compound & symmetry & case & functional & remark & result \\
\hline
Ag2S3 & Fdd2 & Sb on S's site & an ML model of the study of a defect (r2SCAN+rVV10, against HSE06's band edges) & further charges may be stable & mid-gap defect formation energy in the most favourable chemical-potential limit 0.6 eV \\
Sr4Ta2O9 & P-3c1 & interstitial Ga & an ML model of the study of a defect (r2SCAN, against HSE06's band edges, with one trapped carrier's self-interaction removed) & further charges may be stable & mid-gap defect formation energy in the most favourable chemical-potential limit 1.0 eV \\
YVO4 & I41/a & Ge on V's site & an ML model of the study of a defect (r2SCAN, against HSE06's band edges) & further charges may be stable & mid-gap defect formation energy in the most favourable chemical-potential limit 0.5 eV \\
orthorhombic ZnIn2P2Te & Imm2 & Cr_Te, defect formation energy minimized over growth conditions & ML-r2SCAN+rVV10 with HSE06 band edges & further charges may be stable & defect formation energy with E_F halfway between the VBM and CBM 2.0 eV \\
monoclinic Al4GeO8 & C2/m & H_i & an ML model of the study of a defect (r2SCAN, against HSE06's band edges) & further charges may be stable & mid-gap defect formation energy in the most favourable chemical-potential limit 0.8 eV \\
Na8IrS6 & Cmc21 & S on Ir's site, in the growth that favours it most & ML-r2SCAN with HSE06 band edges & further charges may be stable & defect formation energy with E_F halfway between the VBM and CBM 1.5 eV \\
cubic zinc monoxide & Fm-3m & H_i & an ML model of the study of a defect (r2SCAN, against HSE06's band edges) & further charges may be stable & mid-gap defect formation energy in the most favourable chemical-potential limit 0.8 eV \\
monoclinic AlV3O9 & C2/c & Zn_Al, defect formation energy minimized over growth conditions & ML-r2SCAN with HSE06 band edges & further charges may be stable & defect formation energy with E_F halfway between the VBM and CBM 1.2 eV \\
tetragonal ordered ZnTe0.5Se0.5 & I-42d & Se_Te, defect formation energy minimized over growth conditions & ML-r2SCAN with HSE06 band edges & further charges may be stable & defect formation energy with E_F halfway between the VBM and CBM 0.0 eV \\
rhombohedral aluminum(III) oxide & R-3c & Br_O, defect formation energy minimized over growth conditions & ML-r2SCAN with HSE06 band edges & further charges may be stable & defect formation energy with E_F halfway between the VBM and CBM 4.3 eV \\
trigonal BaSr2MgSi2O8 & P-3m1 & La_Sr, defect formation energy minimized over growth conditions & ML-r2SCAN with HSE06 band edges & further charges may be stable & defect formation energy with E_F halfway between the VBM and CBM -0.6 eV \\
rhombohedral GaGe2Si4As & R3m & As_Ge, defect formation energy minimized over growth conditions & ML-r2SCAN with HSE06 band edges & further charges may be stable & defect formation energy with E_F halfway between the VBM and CBM 0.4 eV \\
GaAl2Sb3 & Cc & Si on Al's site, in the growth that favours it most & ML-r2SCAN+rVV10 with HSE06 band edges & further charges may be stable & defect formation energy with E_F halfway between the VBM and CBM 0.9 eV \\
monoclinic lutetium orthoniobate & C2/c & Li_i & an ML model of the study of a defect (r2SCAN, against HSE06's band edges, with one trapped carrier's self-interaction removed) & further charges may be stable & mid-gap defect formation energy in the most favourable chemical-potential limit -0.2 eV \\
rhombohedral CsSrS2 & R-3m & H_i, defect formation energy minimized over growth conditions & ML-r2SCAN+rVV10 with HSE06 band edges & further charges may be stable & defect formation energy with E_F halfway between the VBM and CBM 1.1 eV \\
Li3GaF6 & Pna21 & interstitial F, in the growth that favours it most & ML-r2SCAN with HSE06 band edges & further charges may be stable & defect formation energy with E_F halfway between the VBM and CBM 0.8 eV \\
rhombohedral RbTmSe2 & R-3m & Rb_i, defect formation energy minimized over growth conditions & ML-r2SCAN+rVV10 with HSE06 band edges & further charges may be stable & defect formation energy with E_F halfway between the VBM and CBM 1.9 eV \\
monoclinic SrCaZn2As3 & C2/m & H_i & an ML model of the study of a defect (r2SCAN, against HSE06's band edges) & further charges may be stable & mid-gap defect formation energy in the most favourable chemical-potential limit 1.3 eV \\
monoclinic Cu2ZnPSe2S2 & C2 & V_Zn, defect formation energy minimized over growth conditions & ML-r2SCAN with HSE06 band edges & further charges may be stable & defect formation energy with E_F halfway between the VBM and CBM 0.2 eV \\
trigonal CaSiTeO6 & P312 & F_O, defect formation energy minimized over growth conditions & ML-r2SCAN with HSE06 band edges & further charges may be stable & defect formation energy with E_F halfway between the VBM and CBM 1.0 eV \\
rhombohedral TeSe2O6 & R3 & N_O, defect formation energy minimized over growth conditions & ML-r2SCAN with HSE06 band edges & further charges may be stable & defect formation energy with E_F halfway between the VBM and CBM 2.8 eV \\
orthorhombic magnesium tellurite molybdate & P21212 & Al_Mg, defect formation energy minimized over growth conditions & ML-r2SCAN+rVV10 with HSE06 band edges & further charges may be stable & defect formation energy with E_F halfway between the VBM and CBM 0.2 eV \\
trigonal NaLi2LaAs2 & P-3m1 & V_La, defect formation energy minimized over growth conditions & ML-r2SCAN+rVV10 with HSE06 band edges & further charges may be stable & defect formation energy with E_F halfway between the VBM and CBM 2.5 eV \\
monoclinic SnIrBr5 & P21 & Ti_Sn & an ML model of the study of a defect (r2SCAN+rVV10, against HSE06's band edges) & further charges may be stable & mid-gap defect formation energy in the most favourable chemical-potential limit 1.9 eV \\